Surrogate-model predictions

| crystal | case | theory | stabilization energy of the pair in Na_Hf(-3) + Nb_Hf(0) → Na_Hf–Nb_Hf(-3) [eV] |
|---|---|---|---|
| monoclinic HfO2 | Nb substituting for Hf and the Na-on-Hf substitution side by side | ML-estimated HSE06 | 0.22 |